Estimated by a model fitted to DFT

1. cubic NbO(100) grown on full-Heusler Co2MnSn(111): ML-r²SCAN+rVV10 work of separation 4.31 J m-2
2. I4/mcm Mo5Si3(100) on R-3c Al2O3(01-12): ML-r²SCAN+rVV10 (remark: this method failed a lab check: work of separation) work of separation 1.86 J m-2
3. hexagonal Hf(0001) grown on tetragonal Hf3Te2(001): ML-r²SCAN+rVV10 work of separation 1.66 J m-2
4. Cmcm BaPd(010) on Pnma LaCrO3(100): ML-r²SCAN+rVV10 (remark: this method failed a lab check: work of separation) work of separation 1.14 J m-2
5. B1 MgO(100) grown on emplectite BiCuS2(001): ML-r²SCAN+rVV10 work of separation 0.45 J m-2
6. orthorhombic RuGa2(010) grown on trigonal SrGeTeO6(11-22): ML-r²SCAN+rVV10 work of separation 1.49 J m-2
7. hexagonal Zr(0001) grown on rhombohedral RbSmS2(0001): ML-r²SCAN+rVV10 (remark: this method failed a lab check: work of separation) work of separation 0.31 J m-2
8. orthorhombic Nb2C(100) grown on rhombohedral CuGaO2(11-20): ML-r²SCAN+rVV10 (remark: this method failed a lab check: work of separation) work of separation 2.77 J m-2
9. cubic HfRu(111) grown on tetragonal TiGa3(101): ML-r²SCAN+rVV10 work of separation 4.31 J m-2
10. rhombohedral PdCoO2(0001) grown on orthorhombic Ag2SO4(001): ML-r²SCAN+rVV10 (remark: this method failed a lab check: work of separation) work of separation 1.93 J m-2
11. cubic ZrN(100) grown on cubic GaP(110): ML-r²SCAN+rVV10 (remark: this method failed a lab check: work of separation) work of separation 1.3 J m-2
12. Fm-3m LaSb(100) on Cmcm YSi(111): ML-r²SCAN+rVV10 work of separation 1.33 J m-2
13. trigonal CaMg2N2(10-11) grown on tetragonal CdSiAs2(110): ML-r²SCAN+rVV10 work of separation 0.69 J m-2
14. cubic TiW(100) [bcc (100)] grown on Cu3Au-type VIr3(111): ML-r²SCAN+rVV10 work of separation 4.97 J m-2
15. orthorhombic TiSi(001) grown on C49 HfGe2(010): ML-r²SCAN+rVV10 work of separation 2.74 J m-2
16. orthorhombic Pb3O4(110) grown on cubic InP(110): ML-r²SCAN+rVV10 work of separation 0.57 J m-2
17. face-centered cubic Rh(111) grown on δ-TaNi3(001): ML-r²SCAN+rVV10 work of separation 4.8 J m-2
18. cubic SrTl(111) grown on orthorhombic CaAg(001): ML-r²SCAN+rVV10 work of separation 1.35 J m-2
19. I-42d ZnGeP2(100) on Pnma CaTiO3(010): ML-r²SCAN+rVV10 work of separation 1.09 J m-2
20. β-DyH2(111) grown on hexagonal Ru(10-11): ML-r²SCAN+rVV10 work of separation 3.22 J m-2
21. hexagonal Zr3Al3C5(0001) grown on rhombohedral CaPdF6(01-12): ML-r²SCAN+rVV10 (remark: this method failed a lab check: work of separation) work of separation 5.44 J m-2
22. cubic LuS(100) grown on CuAu-type NbIr(100): ML-r²SCAN+rVV10 work of separation 3.2 J m-2
23. tetragonal TaMoN(001) grown on hexagonal PdTe(10-11): ML-r²SCAN+rVV10 work of separation 1.65 J m-2
24. P4/nmm SnO(001) on Cmcm InPO4(011): ML-r²SCAN+rVV10 work of separation 0.62 J m-2